# Predictions of a model fitted to DFT for real and hypothetical materials

crystal  method  unrelaxed work of separation [J/m²]
1L-Bi$_2$Se$_3$ contacted by Ti (11$\bar{2}$0)  ML-r2SCAN+rVV10  6.17
monolayer BiOBr on ZrSiSe  ML-r2SCAN+rVV10  0.22
1L-WS$_2$ contacted by ZrTe$_2$  ML-r2SCAN+rVV10  0.27
monolayer InSe on Mo(110)  ML-r2SCAN+rVV10  4.13